{"formula": "film of ZrSi2(010) on Fe(110), fit 2", "xc": "ML-r²SCAN+rVV10", "contact potential [eV]": 0.2}
{"formula": "film of Sc5Ge3(0001) on Cu(111), fit 4", "xc": "ML-r²SCAN+rVV10", "contact potential [eV]": -1.8}
{"formula": "I4/mcm Mo5Si3(110) on Pm-3m ZrIr3(100)", "xc": "ML-r²SCAN+rVV10", "contact potential [eV]": -0.6}
{"formula": "film of Ti(0001) on Au(100)", "xc": "ML-r²SCAN+rVV10", "contact potential [eV]": -0.5}
{"formula": "film of Li(100) on PtSi(100)", "xc": "ML-r²SCAN+rVV10", "contact potential [eV]": -2.1}
{"formula": "film of Al(111) on TiSi2(001) [Fddd], fit 3", "xc": "ML-r²SCAN+rVV10", "contact potential [eV]": 0.5}
{"formula": "film of Ti2AlN(10-10) on Ti2AlN(0001)", "xc": "ML-r²SCAN+rVV10", "contact potential [eV]": -0.8}
{"formula": "film of Sm(0001) on Ti2InN(0001)", "xc": "ML-r²SCAN+rVV10", "contact potential [eV]": -1.4}